Predictions of a model fitted to DFT for known or invented materials.

Task: estimate the ML-r²SCAN+rVV10 result for cubic Ta9O4 (space group Pm-3m, No. 221).
Answer: cohesive energy (E_coh) 7.87 eV/atom

Task: estimate the ML-r²SCAN+rVV10 result for triclinic C16H28N2O10PaS4 (space group P-1, No. 2).
Answer: cohesive energy (E_coh) 4.61 eV/atom